# Machine-learning estimates for real and hypothetical materials (not first-principles results)

ML-r2SCAN meta-GGA run on K3LaO4(OH)2·2H2O (P2_1/c), at 300 K finished: lattice thermal conductivity κ_l in the absence of isotopic disorder = 0.96 W/m-K
ML-r2SCAN meta-GGA run on PdBaF4 (I4/mcm), at 300 K finished: lattice thermal conductivity κ_l in the absence of isotopic disorder = 2.66 W/m-K
ML-r2SCAN+rVV10 run on Si10Sn3Ge2O25 (P2_1/m) finished: isotopically pure average lattice thermal conductivity at 300 K (r2SCAN, BTE) = 2.02 W/m-K
ML-r2SCAN meta-GGA run on C13H8I2O (Ccc2) finished: isotopically pure average lattice thermal conductivity at 300 K (r2SCAN, BTE) = 1.36 W/m-K
ML-r2SCAN meta-GGA run on Sr2As2O7 (C2/m), at 300 K finished: lattice thermal conductivity κ_l in the absence of isotopic disorder = 2.56 W/m-K
ML-r2SCAN meta-GGA run on Sm3HoO4F4 (C2/c), at 300 K finished: lattice thermal conductivity κ_l in the absence of isotopic disorder = 4.4 W/m-K
ML-r2SCAN+rVV10 run on ordered Ba0.5Ca0.5S2 (P4/nbm), at 300 K finished: lattice thermal conductivity κ_l in the absence of isotopic disorder = 3.10 W/m-K
ML-r2SCAN meta-GGA run on MnNdAsO (P4/nmm), at 300 K finished: lattice thermal conductivity κ_l in the absence of isotopic disorder = 10.6 W/m-K
ML-r2SCAN meta-GGA run on CoYCaO4 (Pnma) finished: isotopically pure average lattice thermal conductivity at 300 K (r2SCAN, BTE) = 10.1 W/m-K
ML-r2SCAN+U run on CrPO4·H2O (C2/c), at 300 K finished: lattice thermal conductivity κ_l in the absence of isotopic disorder = 9.7 W/m-K
ML-r2SCAN meta-GGA run on GaKO2 (Pbca), temperature: 300 finished: isotopically pure average lattice thermal conductivity at 300 K (r2SCAN, BTE) = 1.15 W/m-K
ML-r2SCAN+U run on Si4P2SeO16 (Pnma), at 300 K finished: lattice thermal conductivity κ_l in the absence of isotopic disorder = 2.53 W/m-K